{"compound": "β-Al0.75In0.25GaO3/β-Al0.75In0.5Ga0.75O3 heterojunction on a (010) β-In0.5Ga1.5O3 substrate", "method": "an ML model of a dielectric-dependent hybrid+SOC", "remark": "this method failed a lab check", "VBO (first layer relative to the second layer) [eV]": 0.03}
{"compound": "amorphous La46Si35Sc10Ta9 oxide", "method": "ML-DFT-r2SCAN", "remark": "a learned potential made the glass", "estimated band gap including tail states [eV]": 4.36}
{"compound": "SrMg2Bi2(0001)/Rh2S3(100) heterointerface", "method": "ML-r²SCAN+rVV10 with HSE06 band edges", "VBO (film relative to the substrate) [eV]": 0.71}
{"compound": "Ba3Na5Al2Cd2P4N3", "space_group": "P-1, triclinic", "method": "ML-DFT-r2SCAN", "r2SCAN-BTE orientationally averaged lattice thermal conductivity at room temperature in the isotopically pure limit [W m-1 K-1]": 1.61}
{"compound": "La9MgSi4Ge2Pt2", "space_group": "Pnma", "system": "neutral La vacancy, La-rich", "method": "ML-DFT-r2SCAN", "ΔEf [eV]": 2.63}
{"compound": "Be2ZnBa2", "space_group": "P-3m1, trigonal", "system": "(0001) facet", "method": "ML-RPBE", "DFT-RPBE adsorption energy E_ads of N [eV]": -0.77}
{"compound": "amorphous Mg79Si21 oxynitride with 40% N", "method": "ML-DFT-HSE06", "remark": "a learned potential made the glass", "estimated band gap including tail states [eV]": 3.27}
{"compound": "monolayer MoTe2 on TiSe2", "method": "ML-r²SCAN+rVV10 with HSE06 band edges", "remark": "this method failed a lab check", "Schottky barrier Φn [eV]": 1.38}
{"compound": "In0.25Al0.75As/Al0.1875Ga0.8125P heterojunction on a (001) AlAs substrate", "method": "ML-HSE06+SOC", "remark": "this method failed a lab check", "CBO (second layer relative to the first layer) [eV]": -0.22}
{"compound": "NbC on top of β-Ga2O3(100)", "method": "ML-DFT-r2SCAN", "interfacial energy γ [J m-2]": 0.56}
{"compound": "perovskite CaHfS3", "system": "Li(Ca) defect, Δμ at the growth limit of lowest defect ΔHf", "method": "ML-r²SCAN with HSE06 band edges", "remark": "further charges may be stable", "formation energy (EF = Eg/2) [eV]": 0.50}
{"compound": "Li2La3Zn6Rh2", "space_group": "R3, rhombohedral", "system": "(21-31) facet", "method": "ML-RPBE", "DFT-RPBE adsorption energy E_ads of H [eV]": -0.44}
{"compound": "BaZnTi2P4", "space_group": "I-4, tetragonal", "system": "(110) facet", "method": "ML-RPBE", "DFT-RPBE adsorption energy E_ads of H [eV]": -0.05}
{"compound": "InPb3Te", "space_group": "P3m1, trigonal", "method": "ML-r²SCAN+rVV10", "formation enthalpy [eV/atom]": -0.15}
{"compound": "a-In0.56Te0.1Se0.25S0.09", "method": "ML-r²SCAN with HSE06's shift", "remark": "a learned potential made the glass; this method failed a lab check", "estimated Tauc band gap [eV]": 0.49}
{"compound": "In0.6875Al0.3125As0.375P0.625/GaAs heterojunction on a (001) InP substrate", "method": "ML-HSE06+SOC", "remark": "this method failed a lab check", "CBO (second layer relative to the first layer) [eV]": -0.31}
{"compound": "OLaBi", "space_group": "I4/mmm, tetragonal", "method": "ML-DFT-r2SCAN", "shear modulus G [GPa]": 26.7}
{"compound": "KCrP2Se5S2", "space_group": "C2, monoclinic", "method": "ML-r²SCAN+rVV10", "formation enthalpy [eV/atom]": -0.59}
{"compound": "amorphous aluminum hafnium oxynitride (Hf/(Al+Hf) = 0.33, N/(N+O) = 0.32)", "method": "ML-r²SCAN+rVV10", "remark": "a learned potential made the glass", "modulus of elasticity in tension [GPa]": 170}
{"compound": "amorphous Sb24Se49Te27", "method": "ML-r²SCAN+rVV10", "remark": "a learned potential made the glass", "modulus of elasticity in tension [GPa]": 19.4}
{"compound": "RbCu2VSe4", "space_group": "Ama2", "method": "ML-r²SCAN and r²SCAN+rVV10", "high-frequency dielectric constant": 6.40}
{"compound": "CaPbO3", "space_group": "P-1, triclinic", "method": "ML-r²SCAN+U", "electron effective mass m* [m_0]": 0.41}
{"compound": "stack with a mixed oxide of gadolinium (75%) and praseodymium (25%) between amorphous SiO2 and amorphous HfO2", "method": "ML-DFT-r2SCAN", "remark": "a learned potential made the glass; this method failed a lab check; the HfO2 is largely crystalline", "shift in threshold voltage [V]": -0.496}
{"compound": "HfSi(001) grown on BaSnO3(100), coincidence cell 2", "method": "ML-r²SCAN+rVV10", "remark": "this method failed a lab check", "work of interfacial separation [J m-2]": 2.55}
{"compound": "MgRh2B6", "space_group": "Immm", "method": "ML-DFT-PBEsol", "formation enthalpy [eV/atom]": -0.21}
{"compound": "Ba2AsN3", "space_group": "Cmce, orthorhombic", "method": "ML-DFT-r2SCAN", "effective hole mass [m_0]": 1.57}
{"compound": "Ba2Mn(PO4)2", "space_group": "P21/c", "system": "(001) surface, from the bulk band edges", "method": "ML-DFT-HSE06", "IP [eV]": 5.34}
{"compound": "amorphous Ge28Sb11Ga13Te48", "method": "ML-DFT-HSE06", "remark": "a learned potential made the glass", "estimated bandgap without tail states [eV]": 1.34}
{"compound": "MgV5O12", "space_group": "P1, triclinic", "system": "(1-10) facet", "method": "ML-DFT-r2SCAN", "IP [eV]": 5.97}
{"compound": "Sc8SbSi7O28", "space_group": "Cm, monoclinic", "system": "interchange of one Si atom and one Sc atom, charge: 0", "method": "ML-DFT-r2SCAN", "close anti-site pair energy [eV]": 2.35}
{"compound": "Tm(OH)2Cl", "space_group": "P21/m, monoclinic", "system": "(100) facet, from the bulk band edges", "method": "ML-DFT-HSE06", "remark": "4f levels left out", "IP [eV]": 8.20}
{"compound": "In3AlN4", "space_group": "I-42m, tetragonal", "system": "N(In) defect", "method": "ML-r²SCAN with HSE06 band edges", "remark": "further charges may be stable", "acceptor ionization energy (-/0) [eV]": 1.73}